Estimated by a model fitted to DFT

CuRhO2(11-20) with a LaYO3(100) overlayer; surrogate r2SCAN+rVV10; work of separation 1.78 J/m²
SiC(110) (F-43m) with an YCu5(0001) overlayer; surrogate r2SCAN+rVV10 (remark: this method failed a lab check: work of separation); work of separation 3.29 J/m²
monoclinic MoO2(010) with a Re(0001) overlayer; surrogate r2SCAN+rVV10; work of separation 3.33 J/m²
Pm-3m VIr3(100) on P63/mmc Cd(0001); surrogate r2SCAN+rVV10; work of separation 3.19 J/m²
Fm-3m CoSi2(110) on P4/mmm PdHg(110); surrogate r2SCAN+rVV10; work of separation 2.56 J/m²
Cmce CoGe2(111) on Pnma Cr3C2(001); surrogate r2SCAN+rVV10; work of separation 3.59 J/m²
hexagonal C(0001) with an Al(110) overlayer; surrogate r2SCAN+rVV10; work of separation 0.27 J/m²
Cu2CdGeSe4(001) with an Ir(111) overlayer; surrogate r2SCAN+rVV10 (remark: this method failed a lab check: work of separation); work of separation 1.51 J/m²